Estimates, from a fitted model

For each compound: ML-estimated linear expansion coefficient [10⁻⁶ K⁻¹]; ML-estimated heat of formation [eV per atom]; ML-estimated melting point [kelvins]
Ca₁.₃₃₄Li₅.₃₃₆Sn₂ is 26, -0.49, 1100
ZrOs0.0768C0.8832 is 6.8, -1.00, 3100
Cr₀.₇O₂Re₀.₃ is 5.8, -2.06, 1900
Al₂HfO₅ is 7.7, -3.58, 2300
KO₄V₂ is 16, -2.51, 1600
BiMg2NbO6 is 9, -2.54, 1600
Rb3FeO3 is 23, -1.64, 1100
Er2MgGa2 is 14, -0.58, 1400